Ni(001) on V-ended VB2(0001) (aluminium diboride structure) was studied in ML-r²SCAN+rVV10 (remark: this method failed a lab check), where its work of adhesion (capped at twice the metal surface energy) equals 5.7 J/m2.